Estimates from a network trained on simulations for possibly hypothetical materials:

ML-DFT-HSE06 run on AgBS₂ (space group I4̄2d) finished: high-frequency dielectric constant = 6.59
ML-DFT-HSE06 run on BaZn₃O₄ (barium zinc oxide) (space group Cm) finished: high-frequency dielectric constant = 3.77
ML-DFT-HSE06 run on C₁₄H₂₄Cl₁₂MnN₈Ta₆ (space group Fm3̄m) finished: high-frequency dielectric constant = 3.13
ML-DFT-HSE06 run on MnInTaO₆ (manganese indium tantalum oxide) (space group P4₂nm) finished: high-frequency dielectric constant = 5.52